Surrogate-model predictions

ML-estimated HSE06 gives a complex of a C atom occupying an O site and substitutional Ca on the Zr sublattice in Hf0.5Zr0.5O2 in hafnia's polar orthorhombic form, with Hf and Zr in alternate (001) planes a binding energy (positive if they attract) (C_O(-2) + Ca_Zr(-2) → C_O–Ca_Zr(-4)) of -1.22 eV. ML-estimated HSE06 predicts that Ti replacing a Ga atom next to a vacancy on the In site in In0.5Ga0.5As, with In and Ga in alternate (001) planes (the real alloy is mostly random) has a Fermi-level-dependent binding energy at mid-gap of 0.56 eV. surrogate HSE06 gives Ni on Ga's site next to interstitial O in zinc-blende GaAs (F-43m) a binding energy for all-neutral constituents of 0.2 eV. estimated HSE06 predicts that S substituting for C as a nearest neighbour of Ge on the C sublattice in 4H-SiC has a binding energy (positive if they attract) (Ge_C(0) + S_C(0) → Ge_C–S_C(0)) of -0.09 eV. ML-estimated HSE06 predicts that a complex of Si at a N site and a H_i interstitial in wurtzite GaN has an energy released by the reaction Si_N(-1) + H_i(+1) → Si_N–H_i(0) of 1.37 eV. estimated HSE06 gives the F_S-Se_S pair in bulk 2H-WS2 a binding energy of the neutral pair of 0.09 eV. ML-HSE06 gives the Co interstitial paired with Nb at a site normally held by Si at nearest-neighbour distance in silicon a binding energy (positive if they attract) (Nb_Si(+1) + Co_i(+1) → Nb_Si–Co_i(+2)) of -0.16 eV. estimated HSE06 gives Fe on the B sublattice immediately neighbouring Mg on the B sublattice in hexagonal BN a binding energy (positive if they attract) (Fe_B(0) + Mg_B(0) → Fe_B–Mg_B(0)) of 1.16 eV.